Properties predicted by machine learning for real and hypothetical materials

ML-HSE06 run on Zr₄La₃O₁₂F [R3] finished: density = 6.08 g/cm³